# Surrogate-model predictions for real and hypothetical materials

Formula	Space group	Case	Theory	Remark	Result
Sn(100) bonded to CdF₂(110) (fluorite structure)	-	-	ML-r²SCAN+rVV10 with HSE06 band edges	-	electron barrier height 0.5 eV
hexagonal CdS(101̄0) with an α-Ti₃SiC₂(0001) overlayer	-	-	ML-r²SCAN+rVV10 with HSE06 band edges	this method failed a lab check	electron barrier height 0.1 eV
Dy₃LuO₆	No. 206	-	ML-r²SCAN	-	G 68 GPa
Mg₂Ni₅GeBe₂	No. 127	-	ML-r²SCAN	-	plasma frequency ω_p 4.4 eV
β-In₀.₂₅Al₀.₇₅GaO₃/β-Ga₁.₂₅Al₀.₇₅O₃ heterostructure (substrate: β-In₀.₂₅Ga₁.₇₅O₃(001))	-	-	an ML model of a dielectric-dependent hybrid+SOC	this method failed a lab check	conduction band offset of β-Al₀.₇₅Ga₁.₂₅O₃ with respect to β-Al₀.₇₅In₀.₂₅GaO₃ 0.1 eV
amorphous SiO₂/HfO₂ stack with an oxide layer whose cations are 50% boron and 50% bismuth	-	-	ML-r²SCAN	a learned potential made the glass; this method failed a lab check; the HfO2 is largely crystalline	V_th shift -0.60 V
BeSiP2	C222	-	ML-r²SCAN	without LO-TO splitting	highest Γ-point phonon frequency 610 cm^-1
ZnRuO4	Cmmm	(110) surface	ML-r²SCAN+rVV10	-	surface energy σ 0.9 J m⁻²
Ba₂Nd₃EuPt₂O₁₀	No. 8	300 K	ML-r²SCAN	-	lattice thermal conductivity κ_pure of isotopically pure material 2.1 W/mK
a-Hf₃₀.₃Zr₆Al₁.₁O₃₉.₄N₂₃.₂	-	-	ML-r²SCAN with HSE06's shift	a learned potential made the glass; this method failed a lab check	estimated Tauc gap energy E_T 3.4 eV
cubic CdS(110) on cubic RuAl(110)	-	-	ML-r²SCAN+rVV10	this method failed a lab check	ideal work of separation (W_sep) 2.1 J m⁻²
P63/m Nb3Se4(10-10) on P63/mmc Ti(0001)	-	-	ML-r²SCAN+rVV10	this method failed a lab check	ideal work of separation (W_sep) 2.6 J m⁻²
CaCu₈P₄	No. 63	-	ML-PBEsol	-	G 46 GPa
amorphous titanium-tin-tellurium (38 at.% Ti, 19 at.% Sn and 43 at.% Te)	-	-	ML-r²SCAN+rVV10	a learned potential made the glass	gravimetric density 5.6 g/cm^3
LaPd₂In(001)	No. 59	-	ML-LDA	-	work function Φ 3.4 eV
ScTi₃InRuC₂	No. 62	-	ML-r²SCAN	-	estimated E_g 0.0 eV